# Estimates from a network trained on simulations (not first-principles results)

- NbZrMg2O4 (#10): ML-r2SCAN volume-specific absorption cross-section σ_abs/V of a small sphere in H₂O (700–1350 nm) 5.20 μm²/μm³